{"formula": "crystalline Ir3TiC4 on amorphous ZrO2", "xc": "ML-DFT (r2SCAN)", "remark": "a learned potential made the glass; this method failed a lab check", "effective work function [eV]": 4.39}
{"formula": "MoTa gate electrode on a-HfO2, interfacial oxygen 4.5 nm⁻²", "xc": "ML-DFT (r2SCAN)", "remark": "a learned potential made the glass; this method failed a lab check", "effective work function [eV]": 4.09}
{"formula": "Bi3Pt gate electrode on a-ZrO2", "xc": "ML-DFT (r2SCAN)", "remark": "a learned potential made the glass; this method failed a lab check", "effective work function [eV]": 4.32}
{"formula": "crystalline Ti3Bi gate electrode on a-ZrO2", "xc": "ML-DFT (r2SCAN)", "remark": "a learned potential made the glass; this method failed a lab check", "effective work function [eV]": 3.62}